CuAu(101) bonded to Zr-terminated SrZrO$_3$(101) (orthorhombic perovskite structure); ML-r2SCAN+rVV10 (remark: this method failed a lab check); work of separation: 1.1 J m⁻²
FLiN$_8$Si$_4$Sr$_4$ [P4nc, No. 104]; ML-HSE06 hybrid DFT; ε$_{inf}$: 4.1
Mo$_3$Ta–a-SiO$_2$ interface; ML-r2SCAN meta-GGA (remark: a learned potential made the glass; this method failed a lab check); Φ$_m$,eff: 4.0 eV
B3Ga [Fm-3m], (331) surface; ML-GGA-PBEsol; E$_{vac}$ − E$_F$: 4.6 eV
Ba19In6Si6Ni3 [Amm2], (211) surface; ML-RPBE; RPBE E$_{ad}$(CO): -1.4 eV
tantalum trisulfide [P$\bar{1}$, No. 2], As dopant on a S site (As$_\text{S}$), in the growth that favours it most; ML-r2SCAN+rVV10 with HSE06 band edges (remark: further charges may be stable); formation energy (E$_F$ = E$_g$/2): 0.9 eV
As$_4$Mg$_3$Nb$_2$O$_{18}$ [P$\bar{1}$, No. 2], F dopant on an O site (F$_\text{O}$); ML-r2SCAN with HSE06 band edges (remark: further charges may be stable); trap level E$_t$ − E$_v$ (+/0): 3.7 eV
ML BiOBr in contact with Ta$_2$Se; ML-r2SCAN+rVV10; work per unit area to rigidly separate the interface: 0.3 J m⁻²
intermetallic Pd$_6$Ga [R$\bar{3}$m, No. 166], neutral vacancy on the Pd sublattice (V$_\text{Pd}$), Pd-rich; ML-r2SCAN meta-GGA; E$_f$: 0.9 eV
CaGeTe$_2$ [R$\bar{3}$m, No. 166]; ML-r2SCAN+rVV10; hole effective mass m$_p$*: 0.6 mₑ
aluminum hafnium vanadium oxide (AlHfVO$_6$) [Pna2$_1$, No. 33]; ML-r2SCAN meta-GGA; bulk modulus B: 210 GPa
CaO$_6$SeV [P$\bar{3}$1c, No. 163], Se interstitial migration, ion charge: 2, path: the easiest; ML-HSE06 on a learned potential's paths; migration energy: 0.9 eV